Surrogate-model predictions

Within surrogate r²SCAN+rVV10, a P63/mmc Er(0001)/P-3m1 CaCd2P2(0001) stack (remark: this method failed a lab check: work of separation) is found to have a work of separation (WoS) of 2 J/m2.
Within surrogate r²SCAN+rVV10, Ibam Ti6Ge5(010) on I4/mmm Gd2BiO2(001) is found to have a work of separation (WoS) of 2.33 J/m2.
P6/mmm VB2(10-12) on Fm-3m Pd(100) was studied in surrogate r²SCAN+rVV10, where its work of separation (WoS) equals 4.52 J/m2.
Within surrogate r²SCAN+rVV10, a Fm-3m Pd(110)/Cmce CoGe2(111) stack is found to have a work of separation (WoS) of 3.73 J/m2.
Within surrogate r²SCAN+rVV10, an I-42d CdGeAs2(101)/I-42m Cu2CdSiTe4(001) stack is found to have a work of separation (WoS) of 0.52 J/m2.
Within surrogate r²SCAN+rVV10, a P21/m Ir4Si5(001)/P63/mmc Ti(10-10) stack is found to have a work of separation (WoS) of 4.7 J/m2.
a Fm-3m Pb(110)/Fm-3m CaSe(100) stack was studied in surrogate r²SCAN+rVV10 (remark: this method failed a lab check: work of separation), where its work of separation (WoS) equals 0.4 J/m2.
Within surrogate r²SCAN+rVV10, a P4/mmm NbRu(101)/P4/mmm MnPt(001) stack is found to have a work of separation (WoS) of 4.21 J/m2.